ML estimates for possibly hypothetical materials (not simulated directly):

ML-DFT (r2SCAN) gives Zn$_3$Ir$_5$ (P4/mmm) an incompressibility of 253 GPa.

ML-DFT (r2SCAN) predicts that Be$_7$MgSe$_2$O$_{14}$ (P3m1) has a conduction-band effective mass of 0.6 m_e.

ML-DFT (r2SCAN) predicts that amorphous Hf59Al25Ta16 oxide (remark: a learned potential made the glass) has a static dielectric constant ε$_0$ of 17.

ML-r²SCAN+rVV10 gives Y(0001)/WSSe monolayer (Se side down) an unrelaxed W$_{sep}$ of 1.4 J/m².

ML-r²SCAN+rVV10 predicts that SiBaYON glass (25.8 at.% Si, 14.7 at.% Ba, 4 at.% Y, 22.2 at.% O and 33.3 at.% N) (remark: a learned potential made the glass) has a formation energy per atom of -2.0 eV atom⁻¹.

an ML model of a dielectric-dependent hybrid+SOC gives KNb0.75Sb0.25O3/SrSnO3 on BiAl0.75Lu0.25O3(001) (remark: this method failed a lab check) a barrier height for holes going from KNb$_{0.75}$Sb$_{0.25}$O$_3$ to SrSnO$_3$ of 0.4 eV.

ML-r²SCAN+U gives Hf$_3$Cr$_2$Zn$_3$O$_{12}$ (Ia-3d) an effective mass of a hole (m*$_h$) of 6 m_e.

ML-RPBE gives the (111) surface of Nb2FeIn (P4/mmm) a RPBE ΔE$_{ads}$(*S) of -2.6 eV.

ML-DFT (r2SCAN) gives Pd$_2$Sn$_2$Mg$_5$Y$_5$ (P4/mmm) a plasma frequency ω$_p$ of 2.8 eV.

ML-DFT (r2SCAN) predicts that SrZn2Ga2N4 (Cm) (remark: without LO-TO splitting) has a highest phonon wavenumber at q = 0 (without LO–TO splitting) of 693 1/cm.

ML-DFT (r2SCAN) gives Ni2Si3 (P422) an estimated E$_{gap}$ of 0.0 eV.

ML-DFT (r2SCAN) gives Sr$_2$Ag$_3$SbO$_6$ (C2/m) a conduction-band effective mass of 0.5 m_e.